ML estimates (not calculations)

[ML-r2SCAN+rVV10] As19Ge41S30Se10 glass (remark: a learned potential made the glass): E-modulus = 34.6 GPa
[ML-hybrid DFT (HSE06)] V2Zn2O7 (C2/m), (010) surface, from the bulk band edges: VBM depth below vacuum = 8.18 eV
[ML-r2SCAN+rVV10] C2/m NbTe2 (20-1) on top of P-3m1 Ge2Sb2Te5 (0001) (remark: this method failed a lab check): ideal work of separation = 0.30 J/m^2
[ML-r2SCAN+rVV10 with HSE06 band edges] F-43m AlSb (110) covered by P31c Si3N4 (10-10): valence band offset ΔEv (positive if lower in AlSb) = -1.90 eV
[ML-DFT (PBEsol)] ZnCo3 (Pm-3m): ρ(300 K) = 7.0 μΩ-cm
[ML-HSE06+SOC] interface of Al0.0625In0.9375P with In0.25Ga0.75As0.5P0.5 grown on In0.1875Al0.8125P(001) (remark: this method failed a lab check): valence band offset ΔEv (positive if lower in In0.25Ga0.75As0.5P0.5) = -0.16 eV
[ML-r2SCAN with hybrid band edges] a-Ta0.8Zr0.2O2.4 on a ML WSe2 substrate (remark: a learned potential made the glass; this method failed a lab check): CBO (barrier for electrons) = 0.36 eV
[ML-r2SCAN+rVV10] Ni (001)/Sr2TiO4 (001) (K2NiF4 type) interface (remark: this method failed a lab check): ideal work of separation = 1.32 J/m^2
[ML-hybrid DFT (HSE06)] Ge30Se29Te41 glass (remark: a learned potential made the glass): predicted band gap excluding tail states = 1.53 eV
[ML-DFT (r2SCAN)] Si0.64B0.23Al0.13OxNy glass (N/(N+O) = 0.23) (remark: a learned potential made the glass): dielectric constant κ (static) = 4.87
[ML-r2SCAN+rVV10] TiMnTe4 (P2/m) (remark: without LO-TO splitting): maximum zone-center phonon frequency (no LO-TO splitting) = 252 cm⁻¹
[ML-DFT (r2SCAN)] Ta2Fe4GeTe8PAu3 (P1), temperature: 300: average lattice thermal conductivity κL at 300 K without isotope scattering (Boltzmann transport equation, r2SCAN) = 1.01 W/mK
[ML-r2SCAN+U] Cu3V2MgO7 (P1): bulk modulus = 133 GPa
[ML-DFT (r2SCAN)] GaCsH3 (I4/mmm): electron band mass = 0.55 mₑ
[ML-hybrid DFT (HSE06)] Mg2OS (Pmmn), O vacancy defect (remark: further charges may be stable): (-/0) charge transition level above the VBM = 4.45 eV
[ML-DFT (r2SCAN)] Au8Ag (P4mm), (211) surface: surface energy per unit area = 0.94 J/m^2